Formula  Symmetry  Case  Theory  Result
ZnNbO₃F  P2₁/m  -  ML-r2SCAN  vibrational contribution to the free energy at 600 K -60 meV per atom
Sc₃TaAl₂Bi₂  P3m1  -  ML-r2SCAN  light transmittance τv of a 10 nm layer 23.3 %
Ru₂AuGe  P6₃/mmc  -  ML-r2SCAN  calculated density 12.9 g/cm3
In₃AlSb₄  P4̄3m  (1 0 0) surface  ML-r2SCAN+rVV10  predicted band gap at the surface 0.60 eV